Estimates from a network trained on simulations (not first-principles results)

ML-r2SCAN gives the (021) facet of Au3Cu5Ba (space group Cmcm) an electron work function of 3.61 eV.
ML-r2SCAN+rVV10 gives the (111) facet of Ir2Os (space group P4/mmm) an electron work function of 5.49 eV.